Surrogate-model predictions

Na(110)/O-ended delafossite-type PtCoO2(0001) stack by ML-estimated r2SCAN+rVV10 (remark: this method has passed no lab check, and failed one on pairs that react) → work of separation 3.4 J/m²
monoclinic ZrSe3(001)/orthorhombic NdGaO3(110) stack by ML-estimated r2SCAN+rVV10 → work of separation 0.4 J/m²
cubic Co(110)/tetragonal NbAs(103) stack by ML-estimated r2SCAN+rVV10 → work of separation 3.1 J/m²
cubic Mg2Sn(110)/cubic MgAl2O4(110) stack by ML-estimated r2SCAN+rVV10 → work of separation 1.1 J/m²
Nb(110)/molybdenum disilicide-type WSi2(110) stack by ML-estimated r2SCAN+rVV10 (remark: this method has passed no lab check, and failed one on pairs that react) → work of separation 4.7 J/m²
hexagonal Re(10-11)/trigonal PtSe2(0001) stack by ML-estimated r2SCAN+rVV10 → work of separation 2.1 J/m²
trigonal SiTe2(01-11)/cubic GeTe(100) stack by ML-estimated r2SCAN+rVV10 (remark: this method failed a lab check: work of separation) → work of separation 0.2 J/m²
Pnma CaSnO3(100) on P4/nmm WO3(001) by ML-estimated r2SCAN+rVV10 → work of separation 1.1 J/m²
P-3m1 PtSe2(0001) on Fm-3m Al(100) by ML-estimated r2SCAN+rVV10 → work of separation 0.7 J/m²
tetragonal VNi3(101)/cubic V3Ge(100) stack by ML-estimated r2SCAN+rVV10 → work of separation 4.8 J/m²
Fm-3m YH2(111) on I4/mmm TiAl3(001) by ML-estimated r2SCAN+rVV10 → work of separation 2 J/m²
hexagonal ZrB2(10-11)/cubic CdF2(110) stack by ML-estimated r2SCAN+rVV10 (remark: this method failed a lab check: work of separation) → work of separation 1.9 J/m²
hexagonal WB2(0001)/orthorhombic Sb2S3(100) stack by ML-estimated r2SCAN+rVV10 (remark: this method failed a lab check: work of separation) → work of separation 2.8 J/m²
orthorhombic RuAl2(111)/hexagonal ZnO(10-10) stack by ML-estimated r2SCAN+rVV10 → work of separation 2.3 J/m²
tetragonal AgAlS2(101)/cubic BaZrO3(100) stack by ML-estimated r2SCAN+rVV10 → work of separation 1.4 J/m²
Fm-3m TbTe(100) on I4/mmm SrGa4(112) by ML-estimated r2SCAN+rVV10 → work of separation 1.1 J/m²
cubic LaRh2(111)/cubic Ar(111) stack by ML-estimated r2SCAN+rVV10 (remark: this method failed a lab check: work of separation) → work of separation 0.1 J/m²
orthorhombic Co2Si(101)/rhombohedral Bi2Te2S(0001) stack by ML-estimated r2SCAN+rVV10 (remark: this method failed a lab check: work of separation) → work of separation 1.4 J/m²
tetragonal LaCuOSe(102)/tetragonal BaTiO3(100) stack by ML-estimated r2SCAN+rVV10 → work of separation 1.5 J/m²
I4/mcm Co2B(110) on R-3m Y2C(10-14) by ML-estimated r2SCAN+rVV10 → work of separation 3.8 J/m²
P31c Si3N4(10-10) on I4/mmm Sr2ZnN2(001) by ML-estimated r2SCAN+rVV10 → work of separation 2.3 J/m²
cubic YH2(111)/tetragonal Cu2ZnGeS4(110) stack by ML-estimated r2SCAN+rVV10 (remark: this method failed a lab check: work of separation) → work of separation 1.2 J/m²
Ibam Ba2ZnBi2(010) on F-43m CuI(110) by ML-estimated r2SCAN+rVV10 → work of separation 0.5 J/m²
cubic Co2FeAl(110)/tetragonal FePt(001) stack by ML-estimated r2SCAN+rVV10 → work of separation 4.8 J/m²